These notes report only estimates from a machine-learned model of what the named methods would give, not calculations or measurements. Some random noise has been added.

The predicted interfacial work of separation for Ag(111) on rock salt-type VN(001) with 4.8e14 P atoms per square centimetre where the two meet (remark: this method has passed no lab check, and failed one on pairs that react), using ML-r2SCAN+rVV10, is about 0.87 J/m².
If you need the work of separation (relaxed separated slabs minus the joined interface, per unit area, with the impurity on its preferred side) for Au(111) in contact with Ta-ended ε-Fe2N-type Ta2N(0001) across an interface containing Zr at 1 monolayer coverage (remark: not checked against measurements), ML-r2SCAN gives 3.3 J/m2.
If ML-r2SCAN+rVV10 is used for the TiN(001)/FeB-type HfSi(111) interface with Ti at 5.2 atoms per nm² (remark: this method has passed no lab check, and failed one on pairs that react), the resulting separation energy per unit area (after relaxation, impurity kept on the side that minimizes the energy) is about 2.2 J/m².
Turning to WSi2(001) (molybdenum disilicide structure) coated with TiN(001), with 7.3 atoms/nm² of B at the boundary (remark: not checked against measurements), the ML-r2SCAN relaxed work of adhesion amounts to 1.2 J/m².
ML-r2SCAN | Nb2O5(111) (B-type pentoxide structure) coated with W(110), with 13.9 atoms/nm² of N at the boundary (remark: not checked against measurements) | relaxed interfacial work of separation | 0.1 J/m²
ML-r2SCAN predicts the relaxed work of adhesion for the interface between TiAl(101) and polar orthorhombic hafnia-type ZrO2(210) containing H at 10.3 atoms per nm² (remark: not checked against measurements) to be 0.8 J/m2.
The entry for Pt(001) on antifluorite-type Li2O(110) with Cl impurities at 7.9e14 cm⁻² where the two meet (remark: this method failed a lab check: a work of adhesion's change between two substrates) records the ML-r2SCAN+rVV10 relaxed work of separation (cost per unit area of detaching the film, with the impurity on the more favourable face) as about 0.6 J/m².
The impurity-modified work of separation obtained with ML-r2SCAN for Sn(100)/CuAl2-type Ni2B(101) with B at 7.5 atoms per nm² between film and substrate (remark: not checked against measurements) is about 1.16 J/m2.
